# A fitted model's guesses for real and hypothetical materials

- Pt-Zn-In compound Pt3Zn2In2 (C2/m, monoclinic): ML-DFT (r2SCAN) ρλ figure of merit along the worst transport axis 16.0 ×10⁻¹⁶ Ω m²